Learned estimates of DFT results for real and hypothetical materials (not first-principles results)

BaCu6Al [Immm] / ML-r2SCAN / formation energy -0.02 eV/atom